Neural-network predictions for known or invented materials (not calculations):

According to ML-r2SCAN, orthorhombic B6Ca3Ir8 (space group Fmmm) has an interband ε2 (2 eV) of 17.9.
According to ML-r2SCAN, monoclinic Hf15Si16Sr (space group Cm) has an interband ε2 (2 eV) of 19.1.
According to ML-r2SCAN, cubic Co2HfPd (space group Fm-3m) has an interband ε2 (2 eV) of 24.0.
According to ML-r2SCAN, Ni6Zn5Si (space group Immm) has an interband ε2 (2 eV) of 11.7.
According to ML-r2SCAN, orthorhombic Hf3WZn2 (space group Cmmm) has an interband ε2 (2 eV) of 20.0.
According to ML-r2SCAN, tetragonal Ba3CaRuSi8 (space group I4mm) has an interband ε2 (2 eV) of 14.1.
At the ML-r2SCAN level, GaNV2 MAX phase shows an interband ε2 (2 eV) of 20.3.
At the ML-r2SCAN level, tetragonal NiV2Zn (space group P4/mmm) shows an interband ε2 (2 eV) of 23.2.
At the ML-r2SCAN level, trigonal Al8CuPd8Zr (space group P-31c) shows an interband ε2 (2 eV) of 11.7.
At the ML-r2SCAN level, tetragonal InMg (space group P4/mmm) shows an interband ε2 (2 eV) of 30.8.
According to ML-r2SCAN, tetragonal AlGe2Hf (space group P4/nmm) has an interband ε2 (2 eV) of 27.9.
At the ML-r2SCAN level, monoclinic In6MgNb3Pt4Sc2 (space group Pm) shows an interband ε2 (2 eV) of 25.9.
According to ML-r2SCAN, Cu7Pt2S2 (space group Cmmm) has an interband ε2 (2 eV) of 16.2.
According to ML-r2SCAN, hexagonal BRh4Sr (space group P6/mmm) has an interband ε2 (2 eV) of 21.5.
At the ML-r2SCAN level, monoclinic Ba2CoPt2 (space group C2/m) shows an interband ε2 (2 eV) of 13.5.
At the ML-r2SCAN level, orthorhombic CScSn2Y3 (space group Immm) shows an interband ε2 (2 eV) of 17.3.
According to ML-r2SCAN, orthorhombic B2CrV3 (space group Fmm2) has an interband ε2 (2 eV) of 27.5.
At the ML-r2SCAN level, rhombohedral GaNNb2 (space group R3m) shows an interband ε2 (2 eV) of 21.7.
At the ML-r2SCAN level, La5Mn3N8 (space group Pmmm) shows an interband ε2 (2 eV) of 6.60.
According to ML-r2SCAN, Ca2MgGa6 (space group Cmc21) has an interband ε2 (2 eV) of 31.4.
At the ML-r2SCAN level, monoclinic In2Pr2Si (space group C2/m) shows an interband ε2 (2 eV) of 17.7.
At the ML-r2SCAN level, LaAu2ZnAl2 (space group P-3m1) shows an interband ε2 (2 eV) of 18.3.
At the ML-r²SCAN+rVV10 level, CrTe (space group R-3m) shows an interband ε2 (2 eV) of 4.33.
According to ML-r2SCAN, cubic Al3IrO (space group Pm-3m) has an interband ε2 (2 eV) of 8.4.
According to ML-r2SCAN, cubic InLi4Nb (space group F-43m) has an interband ε2 (2 eV) of 19.9.
At the ML-r2SCAN level, Al5GaSn2 (space group Pbam) shows an interband ε2 (2 eV) of 23.1.
At the ML-r2SCAN level, CaY7Ni7Sn24Ru (space group P2/m) shows an interband ε2 (2 eV) of 24.7.
At the ML-r2SCAN level, trigonal CuPdRhTi (space group P31m) shows an interband ε2 (2 eV) of 32.0.
According to ML-r2SCAN, Fe3Cu3PtRh (space group P4/m) has an interband ε2 (2 eV) of 24.0.
According to ML-r2SCAN, rhombohedral Ba3Pd7Sn2 (space group R-3m) has an interband ε2 (2 eV) of 16.0.
According to ML-r2SCAN, cubic AuCaPt4 (space group F-43m) has an interband ε2 (2 eV) of 18.5.
At the ML-r2SCAN level, orthorhombic Hf3IrPt3Rh2 (space group Imm2) shows an interband ε2 (2 eV) of 19.5.